Compound  Symmetry  Case  Functional  Remark  Ionization potential (IP) [eV]
Sr2YBiSe5  Pnma  (011) surface, from the bulk band edges  ML-r2SCAN+rVV10  -  5.2
Ag3AsS4  I-42m  (110) surface, from the bulk band edges  ML-r2SCAN  -  6.0
K2PS5  P-1  (010) surface, from the bulk band edges  ML-HSE06  -  5.3
CdHg2Se4Zn  I-42m  (102) surface, from the bulk band edges  ML-r2SCAN  -  5.7
As4BaCdSi2  I-4  (100) surface, from the bulk band edges  ML-HSE06  -  4.7
B2O6PdZn  P2_1/c  (011) surface, from the bulk band edges  ML-r2SCAN+U  -  7.7
Sn3Ir4S11  R-3  (10-14) surface, from the bulk band edges  ML-HSE06  -  5.5
Ca5In2P6  Pbam  (201) surface, from the bulk band edges  ML-r2SCAN+rVV10  -  3.8
Gd6Mn4O17  P2/c  (001) surface, from the bulk band edges  ML-HSE06  -  6.5
AcAl2N3  Cmc2_1  (100) surface, from the bulk band edges  ML-HSE06  -  3.8
AsBe2SbSr  Pnnm  (101) surface, from the bulk band edges  ML-r2SCAN  -  3.4
Cd2SnGeN4  Pmn21  (010) surface, from the bulk band edges  ML-r2SCAN  -  4.9
AlBi4Cs4Ga  P2_1/m  (11-1) surface, from the bulk band edges  ML-HSE06  -  3.0
Nd7S47SnTm23  P6_3/mmc  (10-14) surface, from the bulk band edges  ML-HSE06  4f levels left out  5.9
Cs2CrO4  Pnma  (010) surface, from the bulk band edges  ML-r2SCAN  -  6.4
K2GaAlSn4  P21  (100) surface, from the bulk band edges  ML-HSE06  -  3.0
CaCdSi2O6  C2/c  (11-1) surface, from the bulk band edges  ML-r2SCAN  -  6.5
CaMgSi  Pnma  (001) surface, from the bulk band edges  ML-r2SCAN  -  2.4
ErNi2O5Sc  Cmc2_1  (010) surface, from the bulk band edges  ML-HSE06  4f levels left out  7.1
AgBi3O5  C2/m  (010) surface, from the bulk band edges  ML-HSE06  -  5.1
C22H23ClN2O3  P1  (100) surface, from the bulk band edges  ML-r2SCAN  -  5.4
GaSb3O6  Cmc21  (110) surface, from the bulk band edges  ML-HSE06  -  6.3
HfSe2  R-3m  (0001) surface, from the bulk band edges  ML-r2SCAN+rVV10  -  5.9
C24H26Cd2N4O10  P-1  (110) surface, from the bulk band edges  ML-r2SCAN+rVV10  -  6.2